Rough figures, taken from calculations and perturbed at random.

Density functional theory with approximate HSE06 hybrid DFT puts the binding energy for Fermi energy at mid-gap (energy released on pairing) for the vacancy–vacancy complex (V_As–V_Al) in zinc-blende AlAs (#216) (remark: v_Al can rearrange into a lower defect) at 2.51 eV.
Approximate HSE06 hybrid DFT predicts the binding energy for Fermi energy at mid-gap (energy released on pairing) for the vacancy–vacancy complex (V_Y–V_O) in bixbyite Y2O3 to be 2.85 eV.
Property: binding energy for Mg_Al⁻¹ + V_N⁰ ⇌ (Mg_Al–V_N)⁻¹ (energy released on pairing); system: Mg on Al's site next to a vacancy of N in wurtzite AlN (P63mc); approximate PBE0 value: about 0.5 eV.
The approximate HSE06 hybrid DFT result for the binding energy for La_Zr⁻¹ + V_O⁺² ⇌ (La_Zr–V_O)⁺¹ (energy released on pairing) of the vacancy–lanthanum complex (V_O–La_Zr) in ordered Hf0.5Zr0.5O2 (#7, ordered alloy structure) is about 1.03 eV.
Within approximate PBE0, the binding energy for Ca_Zr⁻² + Sr_Zr⁰ ⇌ (Ca_Zr–Sr_Zr)⁻² (energy released on pairing) for the strontium–calcium complex (Sr_Zr–Ca_Zr) in monoclinic ZrO2 (remark: the host may rearrange around Ca_Zr–Sr_Zr(-2); the host may rearrange around Sr_Zr(0)) comes to 0.9 eV.
The binding energy for Fermi level at the host's own trapped hole's level (energy released on pairing) that approximate HSE06 hybrid DFT assigns to Al on Hf's site next to Zr on Hf's site in HfO2 (Pca21) (remark: the host may rearrange around Al_Hf–Zr_Hf(+2); the host may rearrange around Al_Hf(+1)) is about -0.03 eV.
When interstitial C next to interstitial O in 4H-SiC (P63mc) is treated with approximate HSE06 hybrid DFT, the binding energy for Fermi energy at the conduction band edge (energy released on pairing) is 0.8 eV.
For P on C's site next to a vacancy of C in C (Fd-3m), the binding energy for P_C⁺¹ + V_C⁻¹ ⇌ (P_C–V_C)⁰ (energy released on pairing) at the approximate HSE06 hybrid DFT level of theory is about 5.6 eV.
The entry for O on N's site next to Y on Al's site in wurtzite AlN (P63mc) records the approximate HSE06 hybrid DFT binding energy for Fermi energy at mid-gap (energy released on pairing) as about 0.51 eV.
The approximate HSE06 hybrid DFT result for the binding energy for Fermi energy at the conduction band edge (energy released on pairing) of the hydrogen–hydrogen complex (H_i–H_i) in InGaZnO4 (#10, ordered alloy structure) is -0.35 eV.
Question: For Al on Zr's site next to F on O's site in monoclinic ZrO2 (P21/c), what is the binding energy for Al_Zr⁰ + F_O⁺¹ ⇌ (Al_Zr–F_O)⁺¹ (energy released on pairing) in approximate HSE06 hybrid DFT? Answer: 0.53 eV.
